Approximate values from a learned model for real and hypothetical materials.

[ML-r2SCAN meta-GGA] CaNCuGe2 (Imm2, #44): estimated E_gap = 0.00 eV
[ML-r2SCAN+rVV10 with HSE06 band edges] C9H7TaO4Zn (C2/c, #15), F_O center (remark: further charges may be stable): (+1/0) donor level above the valence band = 3.05 eV
[ML-DFT (PBEsol)] Ga2Ge2O7 (P1): G-modulus = 55 GPa
[ML-r2SCAN+rVV10] Na(110) on SiC(10−10) (4H structure) (remark: this method failed a lab check): ideal work of separation = 1.52 J m-2
[an ML model of the study of adsorption in HSE06+D4 (starting from r2SCAN+rVV10's structures)] Pr3Gd2Ta5N10 (Imm2, #44), (172) facet: S adsorption energy (HSE06+D4) = -3.29 eV
[ML-r2SCAN+U] Ba4Ti3MoO12 (C2/m, #12): m_h* = 4.3 m_0
[ML-r2SCAN+rVV10 with HSE06 band edges] Cu3Au(111) on AlN(11−20) (wurtzite structure): electron Schottky barrier = 3.10 eV
[ML-r2SCAN+rVV10 with HSE06 band edges] P4/mmm CuAu(001) on C2/m Ga2O3(100) (remark: this method failed a lab check): electron Schottky barrier = 0.07 eV
[ML-r2SCAN+rVV10] Sr4Hf3TiO12 (Immm): estimated E_gap = 3.05 eV
[ML-r2SCAN meta-GGA] ZrRu on O-terminated diamond(111): interfacial energy γ = -5.69 J m-2
[ML-r2SCAN+rVV10 with HSE06 band edges] Ru5Si3(110) (Pbam) on top of CdS(110) (F-43m) (remark: this method failed a lab check): electron Schottky barrier = 0.05 eV
[ML-r2SCAN+rVV10 with HSE06 band edges] IrTe2–ML BiOBr interface (remark: this method failed a lab check): electron Schottky barrier = 0.17 eV